# Predictions of a model fitted to DFT for possibly hypothetical materials

ZrTiTe4 bilayer by ML-r2SCAN+rVV10 (remark: this method failed a lab check) → W_sep 0.34 J/m2